I4/mcm Ta2B(101) on I41/amd Mg2NF(001)
functional: ML-r2SCAN+rVV10
remark: this method failed a lab check
work of separation: 1.99 J/m²

amorphous SiO2/HfO2 with an oxide layer of 50% Al and 50% Ho
functional: ML-DFT (r2SCAN)
remark: a learned potential made the glass; this method failed a lab check; the HfO2 is largely crystalline
threshold shift: -0.152 V

(Ta2O5)0.379(HfO2)0.317(SiO2)0.303 glass
functional: ML-r2SCAN+rVV10
remark: a learned potential made the glass
density: 6.70 g/cm³

PdTiO4 [P2/c], neutral O vacancy, O-rich
functional: ML-DFT (r2SCAN)
formation energy: 1.87 eV

Zr4Ti2C5 [C2/m], single Ti ↔ Zr site swap, charge: 0
functional: ML-DFT (r2SCAN)
energy to exchange two nearby atoms: 0.17 eV

CaNi2F6(2-1-12) surface [P-31m]
functional: an ML model of the study of adsorption in HSE06 (starting from r2SCAN's structures)
adsorption energy of CO by HSE06: -0.44 eV

ZnHfF6 [Fm-3m]
functional: ML-r2SCAN+U
predicted band gap: 6.86 eV

La4SnSe3 [Cmmm]
functional: ML-DFT (r2SCAN)
plasma energy in r2SCAN: 3.32 eV